Neural-network predictions for materials that may not exist (not first-principles results)

Task: estimate the ML-HSE06 result for Na$_{8}$CoO$_{6}$ [#185].
Answer: high-frequency dielectric constant ε$_{∞}$ 2.9

Q: What does ML-HSE06 give for Li$_{3}$FeF$_{6}$ [#54]?
A: The high-frequency dielectric constant ε$_{∞}$ is 2.2.

Q: What does ML-r²SCAN give for CaSn$_{7}$Nb$_{8}$O$_{28}$ [#5]?
A: The high-frequency dielectric constant ε$_{∞}$ is 5.4.

Q: What does ML-r²SCAN give for PtGeSe3 [C2/m]?
A: The high-frequency dielectric constant ε$_{∞}$ is 9.

Task: estimate the ML-HSE06 result for Sr2InO3F [P4/nmm].
Answer: high-frequency dielectric constant ε$_{∞}$ 3.2

Q: What does ML-HSE06 give for La$_{2}$Si$_{4}$CN$_{6}$ [#62]?
A: The high-frequency dielectric constant ε$_{∞}$ is 5.5.

Task: estimate the ML-HSE06 result for Gd$_{3}$YHfO$_{7}$ [#5].
Answer: high-frequency dielectric constant ε$_{∞}$ 5.2

Task: estimate the ML-HSE06 result for BaZn(BS$_{3}$)F [#174].
Answer: high-frequency dielectric constant ε$_{∞}$ 4.0

Q: What does ML-r2SCAN and HSE06 give for Pa$_{2}$VCuO$_{3}$F$_{11}$ [#2]?
A: The high-frequency dielectric constant ε$_{∞}$ is 2.5.

Q: What does ML-r2SCAN and r2SCAN+rVV10 give for Bi$_{3}$YS$_{6}$ [#47]?
A: The high-frequency dielectric constant ε$_{∞}$ is 10.

Q: What does ML-r²SCAN give for Ba3Pu2O5S2 [I4/mmm]?
A: The high-frequency dielectric constant ε$_{∞}$ is 5.2.

Task: estimate the ML-r²SCAN result for Mg(OH)Cl [#164].
Answer: high-frequency dielectric constant ε$_{∞}$ 2.6

Q: What does ML-HSE06 give for ZnMo$_{2}$O$_{5}$ [#9]?
A: The high-frequency dielectric constant ε$_{∞}$ is 6.6.

Task: estimate the ML-r²SCAN result for Tm2Lu4O9 [R3m].
Answer: r2SCAN electronic dielectric constant 3.8

Task: estimate the ML-HSE06 result for GaZrSbO6 [P42nm].
Answer: high-frequency dielectric constant ε$_{∞}$ 4.0

Task: estimate the ML-r2SCAN and HSE06 result for AgZnF$_{6}$ [#2].
Answer: high-frequency dielectric constant ε$_{∞}$ 3.9

Task: estimate the ML-HSE06 result for BaCuAlP$_{2}$ [#3].
Answer: high-frequency dielectric constant ε$_{∞}$ 9

Q: What does ML-HSE06 give for LaYS$_{3}$ [#62]?
A: The high-frequency dielectric constant ε$_{∞}$ is 6.4.

Q: What does ML-r²SCAN give for ordered BeSn$_{0.5}$Si$_{0.5}$N$_{2}$ [#82]?
A: The high-frequency dielectric constant ε$_{∞}$ is 5.1.

Q: What does ML-r²SCAN give for V$_{3}$PO$_{10}$ [#2]?
A: The high-frequency dielectric constant ε$_{∞}$ is 5.0.

Q: What does ML-HSE06 give for Sr$_{6}$La$_{2}$Al$_{4}$O$_{15}$ [#5]?
A: The high-frequency dielectric constant ε$_{∞}$ is 3.3.

Q: What does ML-r²SCAN give for Cs$_{2}$Pb$_{5}$B$_{4}$Se$_{12}$ [#1]?
A: The r2SCAN electronic dielectric constant is 6.6.

Task: estimate the ML-r2SCANh result for HfTe$_{2}$O$_{8}$ [#198].
Answer: high-frequency dielectric constant ε$_{∞}$ 3.2

Q: What does ML-r²SCAN give for Be15NiO16 [Pna21]?
A: The high-frequency dielectric constant ε$_{∞}$ is 3.1.

Q: What does ML-r²SCAN give for RbK3Cu12Se8 [R-3m]?
A: The r2SCAN electronic dielectric constant is 5.5.

Q: What does ML-r2SCAN+U and HSE06 give for DySrO$_{3}$ [#145]?
A: The high-frequency dielectric constant ε$_{∞}$ is 3.4.

Task: estimate the ML-r2SCAN and r2SCAN+rVV10 result for Sr16RuV7O32 [C2/m].
Answer: high-frequency dielectric constant ε$_{∞}$ 5.5

Q: What does ML-HSE06 give for Nb$_{2}$S$_{5}$ [#216]?
A: The high-frequency dielectric constant ε$_{∞}$ is 9.

Q: What does ML-HSE06 give for NaLaNiTeO$_{6}$ [#11]?
A: The high-frequency dielectric constant ε$_{∞}$ is 3.8.

Task: estimate the ML-HSE06 result for CdSiP$_{2}$ [#122].
Answer: high-frequency dielectric constant ε$_{∞}$ 9

Task: estimate the ML-r²SCAN result for Li$_{2}$Cu$_{2}$TiS$_{4}$ [#121].
Answer: high-frequency dielectric constant ε$_{∞}$ 5.8

Q: What does ML-r2SCAN+U and HSE06 give for K2UCl4F2 [P-1]?
A: The high-frequency dielectric constant ε$_{∞}$ is 2.5.